Machine-learning estimates for real and hypothetical materials (not first-principles results).

Calculations on amorphous Al₀.₅₇Ge₀.₂₃Hf₀.₁₅Si₀.₀₅O₁.₇₂ with ML-r²SCAN (remark: a learned potential made the glass) yield a static dielectric constant of 9.8.

Calculations on Ag₅Al₈O₂₄ (P1, No. 1) with ML-r²SCAN yield a shear modulus of 73 GPa.

Calculations on a Sn (101) contact to ML PtS₂ with ML-r²SCAN+rVV10 with HSE06 band edges (remark: this method failed a lab check) yield an electron barrier of 0.78 eV.

Calculations on Sc6FeAg2 (Fdd2) with ML-r²SCAN yield a shear modulus of 22.0 GPa.

Calculations on a crystalline TaAgC₂/a-HfO₂ stack with ML-r²SCAN (remark: a learned potential made the glass; this method failed a lab check) yield an effective work function of 4.27 eV.

With ML-r²SCAN, we obtain for amorphous Y₀.₆₅La₀.₃₅Ox (remark: a learned potential made the glass) a static dielectric constant of 20.9.

With ML-r²SCAN+U+rVV10, we obtain for Fe₈O₉(OH)₆ (C2, No. 5) a formation energy of -1.46 eV per atom.

With ML-r²SCAN, we obtain for the (101̄0) facet of LiMg₂RuH₇ (P6₃/mmc, No. 194) (from the bulk band edges) an ionization potential of 5.26 eV.